Neural-network predictions for known or invented materials (not simulated directly):

Sr6Ga3Cu11Ge2Pt in P4/mmm by ML-DFT (r2SCAN) => Drude plasma frequency 3.52 eV
Ta2PdSe4S2 in C2/m by ML-r²SCAN+rVV10 => Drude plasma frequency 1.86 eV
ScGa5 in P21/c by ML-DFT (r2SCAN) => Drude plasma frequency 5.17 eV
La2ScCo6 in C2/m by ML-DFT (r2SCAN) => Drude plasma frequency 2.19 eV
Sr2Zn7P in P-4m2 by ML-DFT (r2SCAN) => Drude plasma frequency 4.81 eV
LaZr2Zn9 in R-3m by ML-DFT (r2SCAN) => Drude plasma frequency 3.55 eV
ZrSc2Rh3 in P4/mmm by ML-DFT (r2SCAN) => Drude plasma frequency 4.88 eV
TaTi5B8Pt in Pm by ML-DFT (r2SCAN) => Drude plasma frequency 3.24 eV
TmRuGe2 in Pnma by ML-DFT (r2SCAN) => Drude plasma frequency 2.73 eV
ZrAgGaAl in Pmmm by ML-DFT (r2SCAN) => Drude plasma frequency 4.92 eV
Ta2BiS4 in P-3m1 by ML-r²SCAN+rVV10 => Drude plasma frequency 3.42 eV
HfV3 in Immm by ML-r²SCAN, from the Fermi surface => mean plasma frequency 2.75 eV
Ca3IrZn2 in Pnma by ML-DFT (r2SCAN) => Drude plasma frequency 2.39 eV
Zr2Ni6Al in P321 by ML-DFT (r2SCAN) => Drude plasma frequency 2.59 eV
Ca4Th3TaN8 in R-3m by ML-DFT (r2SCAN) => Drude plasma frequency 2.98 eV
Zr5ZnB3 in I-4 by ML-DFT (r2SCAN) => Drude plasma frequency 2.46 eV
NiCu3Al8 in Pm-3m by ML-DFT (r2SCAN) => Drude plasma frequency 7.21 eV
Pd2Sc3Si5 in Ibam by ML-DFT (r2SCAN) => Drude plasma frequency 2.66 eV
Ca3Au3Al2 in Cmcm by ML-DFT (r2SCAN) => Drude plasma frequency 3.36 eV
Ta2BiP2 in Cmcm by ML-DFT (r2SCAN) => Drude plasma frequency 3.54 eV
NiBe5 in P6/mmm by ML-DFT (r2SCAN) => Drude plasma frequency 5.07 eV
Ti6Nb5Pd in Immm by ML-DFT (r2SCAN) => Drude plasma frequency 3.90 eV
CeMoN2 in Pnma by ML-DFT (r2SCAN) => Drude plasma frequency 1.61 eV
Sc5Pt6Si in Immm by ML-DFT (r2SCAN) => Drude plasma frequency 4.23 eV